Machine-learning estimates for known or invented materials (not calculations):

With ML-DFT-r2SCAN, we obtain for La₆CoNi₂Au (R3, rhombohedral) an incompressibility of 40.7 GPa.